A fitted model's guesses for possibly hypothetical materials.

ML-r2SCAN gives the Y_Zr–Zr_Y double antisite in Zr2Y2Si3 (space group C2/m) (charge: 0) an energy to exchange two nearby atoms of 0.62 eV.
ML-r2SCAN gives the Zn_Co–Co_Zn double antisite in Zn21Fe6Co36Ge (space group P63/mcm) (charge: 0) an energy to exchange two nearby atoms of -0.18 eV.
ML-r2SCAN predicts that the Ti_Ni–Ni_Ti double antisite in TiNi5 (space group P6/mmm) (charge: 0) has an energy to exchange two nearby atoms of 1.24 eV.
ML-r2SCAN predicts that Pd and Ge on each other's sites in ScPdGe (space group Cmcm) (charge: 0) has an energy to exchange two nearby atoms of 1.33 eV.
ML-r2SCAN predicts that the Co_B–B_Co double antisite in Co5Zn2GaB2 (space group P4/mbm) (charge: 0) has an energy to exchange two nearby atoms of 1.80 eV.
ML-r2SCAN predicts that C and Si on each other's sites in Nb2CSi (space group P63/mmc) (charge: 0) has an energy to exchange two nearby atoms of 4.68 eV.
ML-r2SCAN predicts that the Al_Zn–Zn_Al double antisite in La2Zn6Al3 (space group P-62m) (charge: 0) has an energy to exchange two nearby atoms of -0.05 eV.
ML-r2SCAN predicts that Au and In on each other's sites in YAuIn (space group Pnma) (charge: 0) has an energy to exchange two nearby atoms of 0.82 eV.
ML-r2SCAN gives Ta and Pt on each other's sites in TaNi2Pt (space group I-4m2) (charge: 0) an energy to exchange two nearby atoms of 2.35 eV.
ML-r2SCAN gives the Ge_Zn–Zn_Ge double antisite in Zn2Ge3O8 (space group P4332) (charge: 0) an energy to exchange two nearby atoms of 2.06 eV.
ML-r2SCAN gives the Al_Ge–Ge_Al double antisite in AlGe (space group C2/m) (charge: 0) an energy to exchange two nearby atoms of 0.91 eV.
ML-r2SCAN predicts that the Al_Cr–Cr_Al double antisite in Cr5Al2 (space group Ibam) (charge: 0) has an energy to exchange two nearby atoms of 0.46 eV.
ML-r2SCAN+rVV10 gives the W_Hf–Hf_W double antisite in HfW2O8 (space group P-3m1) (charge: 0) an energy to exchange two nearby atoms of 3.44 eV.
ML-r2SCAN gives In and Rh on each other's sites in TlIn3Rh2 (space group R-3m) (charge: 0) an energy to exchange two nearby atoms of 1.75 eV.
ML-r2SCAN predicts that the Zr_Ti–Ti_Zr double antisite in Ti3ZrB4 (space group Cmmm) (charge: 0) has an energy to exchange two nearby atoms of 0.23 eV.
ML-r2SCAN+rVV10 gives the Sc_Te–Te_Sc double antisite in Sc3Te4 (space group Pm-3m) (charge: 0) an energy to exchange two nearby atoms of 6.47 eV.
ML-r2SCAN+rVV10 predicts that the Ag_Hg–Hg_Ag double antisite in Ag2HgSiS4 (space group I-42m) (charge: 0) has an energy to exchange two nearby atoms of 0.16 eV.
ML-r2SCAN predicts that the Cr_Au–Au_Cr double antisite in Ba2SrCrAu3 (space group I4/mmm) (charge: 0) has an energy to exchange two nearby atoms of 1.18 eV.
ML-r2SCAN predicts that the Bi_K–K_Bi double antisite in K4Bi2O9 (space group P-3c1) (charge: 0) has an energy to exchange two nearby atoms of 2.34 eV.
ML-r2SCAN+rVV10 gives the P_Ga–Ga_P double antisite in Ba2GaAsP (space group Pmmn) (charge: 0) an energy to exchange two nearby atoms of 1.17 eV.
ML-r2SCAN predicts that the Ga_Cu–Cu_Ga double antisite in La2Cu2Ga (space group C2/c) (charge: 0) has an energy to exchange two nearby atoms of 0.46 eV.
ML-r2SCAN+rVV10 predicts that the Zn_Ge–Ge_Zn double antisite in Zn4GeP2S10 (space group Pm) (charge: 0) has an energy to exchange two nearby atoms of 0.76 eV.
ML-r2SCAN+rVV10 predicts that the In_Mg–Mg_In double antisite in Mg2In4SeS7 (space group Cm) (charge: 0) has an energy to exchange two nearby atoms of 0.02 eV.
ML-r2SCAN gives the N_Na–Na_N double antisite in NaAl2O2N (space group P63/mmc) (charge: 0) an energy to exchange two nearby atoms of 8.64 eV.